Estimates, from a fitted model

# ML-estimated band gap [electron volts]; ML-estimated high-frequency dielectric constant
cubic ordered Na0.5Cs1.5Se [Fd-3m]: 2.84 3.65
KCdSb: 0.33 10.5
Mo0.99Ge0.01Se2: 1.43 13.5
tetragonal AgAl0.9Ga0.1Te2 [I-42d]: 2.10 7.2
Ge0.96Si0.04O2: 4.94 3.06
Cr1 Cs1 S2: 1.65 5.7
Sb0.5As0.5TeRh: 0.53 22.6
Ag2 Ga2 S6 Sn1: 2.32 5.8
Cs1 Eu5 Ni4 O12: 2.27 5.1
La4 Mn1 S10 Sb2: 1.55 7.5
Cu2NiSnSe3.6S0.4: 1.00 12.2
CsEuBr2.94I0.06: 2.86 2.81
CaMn0.3Cu1.7O3: 1.24 6.1
O26 V6 Zn11: 2.92 4.22
Al1 K1 O8 P4: 5.93 2.69
Cs0.05K0.95SnCuSe3: 1.20 6.8
MgTl4S3: 1.53 8.5
Ca2V3HO9: 1.57 4.07
Cr2 Eu1 Se4: 1.09 9.4
CsPbI2.44Br0.56: 1.96 4.91
FeIn2HgSe5: 1.06 8.3
Li0.2Ag1.8BiI5: 1.70 6.7
CrAgClO3: 1.70 5.3
CaGe4Pd3O12: 1.74 5.2
Cs2SnI0.39Cl5.61 [Fm-3m]: 3.70 2.83
In2FeS3.67Se0.33: 1.35 6.9
Li0.5GePb1.575Ba0.175S4: 2.08 7.3
B1 Cd6 H3 O15 Sc4: 3.77 3.81
CuGeSrO4: 2.65 3.40
Cs0.92K0.08BaAsS4: 2.92 4.21
Ba0.25Sr0.75SiO3: 6.63 2.78
Ag1 Ge1 La1 S4: 2.85 6.3